Machine-learned estimates follow: all values approximate what the named method would give, and none is a calculation or measurement. Some random noise has been added.

The ML-predicted r2SCAN data give the segregation energy (final minus initial energy as the dopant leaves the semiconductor interior for the best interface site) for interstitial Ti at the boundary between Si(110) and a film of PdSi (MnP type) (remark: an idealized interface) as about -1.7 eV.
The value we adopt for the ML-predicted r2SCAN solute segregation energy (energy with the dopant at its preferred interface site less that with it in the semiconductor) of Sc at an interstitial site at the interface of Si(001) with an overlayer of Cr3Si (remark: an idealized interface) is -2.54 eV.
For a system consisting of the vacancy-dopant cluster C2Ge2V in Si, the ML-predicted HSE06 total neutral-cluster binding energy is 1.9 eV.
ML-predicted r2SCAN predicts the interfacial segregation energy (energy at the preferred interface site, taking the semiconductor interior as zero) for Si on a host lattice site in the interfacial region of V5Si3/Ge(001) (remark: an idealized interface) to be about -0.4 eV.
With ML-predicted r2SCAN+rVV10, the work of separation (relaxed, with the impurity staying on whichever surface gives the lower energy) for the Pd(001)-on-rock salt-type MgO(110) interface carrying a sheet density of 9.4e14 Cr atoms per cm² (remark: this method failed a lab check: a work of adhesion's change between two substrates) is 2.9 J/m2.
When β-Ga2O3 containing the Bi-on-O substitution and an interstitial Al atom as nearest neighbours is treated with ML-predicted HSE06, the binding energy (separated minus paired, all defects neutral) is 0.3 eV.
ML-predicted r2SCAN relaxed work of separation (cost per unit area of detaching the film, with the impurity on the more favourable face) for Cu(001) bonded to CoSi(110) (FeSi structure) with 5.5 atoms of N per square nanometre in between (remark: not checked against measurements): 2.1 J/m2.
For a system consisting of the Co(0001)/SiO2(101) (α-cristobalite structure) interface with 2.4 atoms of H per square nanometre (remark: this method failed a lab check: a work of adhesion's change between two substrates), the ML-predicted r2SCAN+rVV10 relaxed work of separation (cost per unit area of detaching the film, with the impurity on the more favourable face) is 0.5 J/m2.
In the ML-predicted r2SCAN+rVV10 description of a layer of W(110) on a substrate of NbB(010) (CrB structure) with H at an areal density of 10.8 nm^-2 sandwiched between them (remark: this method has passed no lab check, and failed one on pairs that react), the relaxed work of adhesion is 4.16 J/m².
The short answer is that the ML-predicted HSE06 pair binding strength (energy by which the neutral pair lies below its separate neutral constituents) for a pair of adjacent defects in Hf0.5Zr0.5O2 in hafnia's polar orthorhombic form, with Hf and Zr in alternate (001) planes comprising the Na interstitial and Sb at a site normally held by O is about 2.8 eV.
The ML-predicted r2SCAN result for the segregation energy per atom (most stable interface position minus a position inside the semiconductor) of an interstitial Ru atom at the interface between YIn3 and Ge(111) (remark: an idealized interface) is about -3.0 eV.
When a substitutional Sn atom paired with the Al_i defect at nearest-neighbour distance in Ge (Fd-3m) is treated with ML-predicted HSE06, the pairing energy (isolated neutral defects minus neutral pair, positive if bound) is 0.09 eV.
For the neutral-state binding energy for the 1NN complex of the Se_O substitutional defect with Se at a site normally held by O in GeO2 (P3121), the ML-predicted HSE06 value is -0.6 eV.
Within ML-predicted r2SCAN, the segregation energy for a substitutional Sn atom at the interface between MnSi and SiGe(001) (remark: an idealized interface) comes to 0.4 eV.
Going by ML-predicted r2SCAN, the relaxed work of separation for the interface between TiN(001) and Mo-ended Mo2B(001) (CuAl2 structure) containing 8.2e14 Mn atoms per square centimetre (remark: not checked against measurements) should be 2.9 J/m2.
Q: What is the ML-predicted HSE06 association energy (energy released on pairing, with all species neutral) for a pair of adjacent defects in BeO (P63mc) comprising one P atom in place of a host Be atom and the Mo-on-Be substitution? A: 1.2 eV.
